* La3In on CdTe(110): ML-r2SCAN meta-GGA interface energy -2.09 J/m²
* CuAl₂/Ge(110): ML-r2SCAN meta-GGA interface energy 0.89 J/m²
* HfNi₂Ga/4H-SiC(0001): ML-r2SCAN meta-GGA interface energy 1.48 J/m²
* Cr/α-Ga₂O₃(0001): ML-r2SCAN meta-GGA interface energy 0.76 J/m²
* Ta₃Au/AlP(001): ML-r2SCAN meta-GGA interface energy 0.92 J/m²
* ScPd/AlP(001): ML-r2SCAN meta-GGA interface energy 0.23 J/m²
* TiSb2 on InGaP2(110): ML-r2SCAN meta-GGA interface energy 0.81 J/m²
* YCu₂/Si(110), with Ge segregation: ML-r2SCAN meta-GGA interface energy -0.16 J/m²
* Mo₂C/ZnO(0001̄): ML-r2SCAN meta-GGA interface energy 0.25 J/m²
* Pd₃Sn/O-terminated diamond(110): ML-r2SCAN meta-GGA interface energy 2.36 J/m²
* Mg₃La/InGaAs₂(001): ML-r2SCAN meta-GGA interface energy -1.29 J/m²
* TaCr₂/GaN(0001̄): ML-r2SCAN meta-GGA interface energy 1.39 J/m²
* ScB₂/Ge(111): ML-r2SCAN meta-GGA interface energy 1.08 J/m²
* BaSi₆/AlP(001): ML-r2SCAN meta-GGA interface energy -0.15 J/m²
* TiRe on β-Ga2O3(001): ML-r2SCAN meta-GGA interface energy -0.92 J/m²
* YPt₃/CdSe(0001): ML-r2SCAN meta-GGA interface energy 0.21 J/m²
* TiP/diamond(110): ML-r2SCAN meta-GGA interface energy 3.93 J/m²
* Au₅Sn/AlN(0001): ML-r2SCAN meta-GGA interface energy 1.41 J/m²
* MoB/N-terminated diamond(111): ML-r2SCAN meta-GGA interface energy 5.07 J/m²
* La₅Si₃/4H-SiC(0001̄): ML-r2SCAN meta-GGA interface energy 1.50 J/m²
* PdAs₂/InGaAs₂(001): ML-r2SCAN meta-GGA interface energy 0.91 J/m²
* VSi₂/InGaAs₂(110): ML-r2SCAN meta-GGA interface energy 1.62 J/m²
* Yb3Si5 on GaN(000-1): ML-r2SCAN meta-GGA interface energy 1.04 J/m²
* Au3In on diamond(110): ML-r2SCAN meta-GGA interface energy 4.45 J/m²